ML-r2SCAN+rVV10 gives monoclinic CuTaF8 (space group P21/c) a mh* of 18.1 mₑ.
ML-r2SCAN+U gives monoclinic LaAm2O7 (space group P21/m) a mh* of 4.0 mₑ.
ML-r2SCAN+U gives K2MgMn3O8 (space group P4332) a mh* of 14.6 mₑ.
ML-r2SCAN+rVV10 predicts that CsYMnS3 (space group Cmcm) has a mh* of 4.7 mₑ.